# Properties predicted by machine learning

Formula & Space group & Case & Functional & Result \\
\hline
Ba1 Ga4 Se7 & Pmn21 & temperature: 300 & ML-r²SCAN & isotopically pure average lattice thermal conductivity at 300 K (r2SCAN, BTE) 0.65 W m⁻¹ K⁻¹ \\
Ba4Si7Sn4GeSe24 & P63/mmc & at 300 K & ML-r²SCAN & κ_lat without phonon-isotope scattering 0.48 W m⁻¹ K⁻¹ \\
Ge1 Mg2 O4 & Pnma & - & ML-r²SCAN & isotopically pure average lattice thermal conductivity at 300 K (r2SCAN, BTE) 9.0 W m⁻¹ K⁻¹ \\
As2 O6 Sr1 & Cmcm & - & ML-r²SCAN & isotopically pure average lattice thermal conductivity at 300 K (r2SCAN, BTE) 9.0 W m⁻¹ K⁻¹ \\
Cd1 In2 S4 & Fd-3m & at 300 K & ML-r²SCAN+rVV10 & κ_lat without phonon-isotope scattering 5.7 W m⁻¹ K⁻¹ \\
half-Heusler HoPdSb & - & at 300 K & ML-r²SCAN & κ_lat without phonon-isotope scattering 7.9 W m⁻¹ K⁻¹ \\
Cs1 La1 Te3 Zn1 & Cmcm & - & ML-r²SCAN & isotopically pure average lattice thermal conductivity at 300 K (r2SCAN, BTE) 0.73 W m⁻¹ K⁻¹ \\
O6 Ru2 Sr1 & P42/mnm & at 300 K & ML-r²SCAN & κ_lat without phonon-isotope scattering 6.7 W m⁻¹ K⁻¹ \\
NaLi7Zn4Se4S4 & P2 & - & ML-r²SCAN & isotopically pure average lattice thermal conductivity at 300 K (r2SCAN, BTE) 3.6 W m⁻¹ K⁻¹ \\
F6 N1 O9 Sr3 V3 & P4/mbm & at 300 K & ML-r²SCAN & κ_lat without phonon-isotope scattering 1.08 W m⁻¹ K⁻¹ \\
Ba1 O5 Sn2 & Cmmm & at 300 K & ML-r²SCAN & κ_lat without phonon-isotope scattering 5.9 W m⁻¹ K⁻¹ \\
Br1 Cl3 Cu1 K2 & Amm2 & at 300 K & ML-r²SCAN+rVV10 & κ_lat without phonon-isotope scattering 0.66 W m⁻¹ K⁻¹ \\
Ga3 Rb2 & I4/mmm & at 300 K & ML-r²SCAN & κ_lat without phonon-isotope scattering 0.76 W m⁻¹ K⁻¹ \\
Cl6 Hg2 Pd1 & P21/c & at 300 K & ML-r²SCAN+rVV10 & κ_lat without phonon-isotope scattering 0.53 W m⁻¹ K⁻¹ \\
Cr3 In1 Mn2 Se8 & R-3m & at 300 K & ML-r²SCAN & κ_lat without phonon-isotope scattering 7.2 W m⁻¹ K⁻¹ \\
Ba2 Gd2 Te5 & Pnma & at 300 K & ML-r²SCAN & κ_lat without phonon-isotope scattering 0.89 W m⁻¹ K⁻¹ \\